These calculated values have been blurred a little, so none is exact.

System: migration of the palladium interstitial in hexagonal La2O3 (P-3m1, 2+ charge state); functional: approximate r²SCAN; upper limit on E_mig for 3D diffusion: 2.63 eV.
If approximate HSE06 is used for C on O's site next to S on O's site in monoclinic HfO2 (P21/c) (remark: the host may rearrange around C_O–S_O(+8); C_O–S_O(+8) may not be converged; C_O–S_O(+6) may not be converged; a level of C_O–S_O may be missing), the resulting trap level Et − Ev (+8/+6) is about 0.13 eV.
The approximate r²SCAN number for the work of separation with slabs frozen at the interface geometry of the crystalline Hf/a-HfSiO4 interface (remark: a learned potential made the glass) is about 3.61 J m⁻².
The conduction-band offset (LaSc0.75In0.25O3 minus K0.5Ag0.5Ta0.75Nb0.25O3) obtained with approximate dielectric-dependent hybrid + SOC for K0.5Ag0.5Ta0.75Nb0.25O3/LaSc0.75In0.25O3, strained to LaSc0.75In0.25O3 (001) (remark: this method failed a lab check: barrier for electrons) is about 2.9 eV.
The short answer is that the approximate r2SCAN+rVV10 with HSE06 band edges p-SBH for Ru(0001) on top of AcCl3(11-20) (remark: this method failed a lab check: a barrier's change between two metals on one substrate) is 3.9 eV.
For vanadium incorporated on the silicon sublattice neighboring fluorine incorporated on the carbon sublattice in 4H-CSi (P63mc), the metastable trap level Et − Ev (+2/+1) expected from approximate HSE06 is about 2.0 eV.
For Ga migration by the interstitial mechanism in ZrO2 (P21/c, monoclinic, charge +3), the ΔEm for migration in the (1 0 0) plane at the approximate HSE06 level of theory is about 2.0 eV.
For the P-for-Ge substitution at plane 4, site 3 (1 Ge + 3 Si coordination) in a-Ti0.50(Si,Ge)0.50-on-Si0.5Ge0.5 contact sample 2, the segregation energy ΔE_seg vs. bulk expected from approximate HSE06 + SOC is about -0.2 eV.
Estimated n-SBH for Pt3Ge(101) on top of BaGeO3(001) (remark: this method failed a lab check: a barrier's change between two metals on one substrate) (approximate r2SCAN+rVV10 with HSE06 band edges): about 1.68 eV.
The approximate r2SCAN+rVV10 with HSE06 band edges functional places the conduction-band offset (CdS minus SrSiO3) for the hexagonal CdS(11-20)/SrSiO3(10-1) heterojunction at -1.72 eV.
Entry for the crystalline Cu/a-HfO2 interface, interfacial oxygen 4.5 nm⁻² (remark: a learned potential made the glass): approximate r²SCAN work of separation with slabs frozen at the interface geometry = about 3.19 J m⁻².
With the approximate r²SCAN functional, the segregation energy relative to bulk silicon for the Si0.5Ge0.5/Si(111) heterostructure with an interfacial Ge or Si atom replaced by Mg (0.65×10¹⁴ per cm²) (remark: the alloy is an ordered stand-in) works out to -0.5 eV.
With the approximate r2SCAN+rVV10 with HSE06 band edges functional, the valence-band offset (PtS2 minus BaSe) for the PtS2(0001)/BaSe(100) heterojunction works out to about 0.1 eV.
Q: What is the approximate r²SCAN ΔEm for migration in the (0 0 1) plane for migration of the manganese interstitial in hexagonal BN (P63/mmc, neutral charge state, unpaired electrons: 3)? A: about 0.57 eV.
As for C for Si in the film (site 1, with 4 Ti and 1 Si as neighbours) at a contact of amorphous Ti0.50Si0.50 on Si, sample 1, the segregation energy ΔE_seg vs. bulk with approximate HSE06 + SOC comes out at about -0.84 eV.
